Estimates only: a machine-learned model predicted what each named method would give, and no value below is a calculation or measurement. Some random noise has been added.

Checked the ML-predicted HSE06 complex binding energy (sum of the two neutral formation energies minus that of the neutral pair) for one Ta atom in an interstitial position and C occupying one O site on neighbouring sites in ZrO2 and got 5.5 eV.
Modelling the Zr_Mo substitutional defect directly beside As at a site normally held by Se in monolayer MoSe2 (remark: all defects neutral) with ML-predicted HSE06, one finds that the binding energy is 0.7 eV.
The neutral binding energy (referenced to the two isolated neutral defects, positive if pairing is favoured) for one Ru atom in an interstitial position immediately neighbouring Re at a site normally held by In in zinc-blende InP, according to ML-predicted HSE06, is 1.53 eV.
Checked the ML-predicted HSE06 pair dissociation energy (energy needed to split the neutral pair into isolated neutral defects) for an extra C atom between lattice sites with a single La vacancy as its nearest neighbour in LaAlO3 and got 3.8 eV.
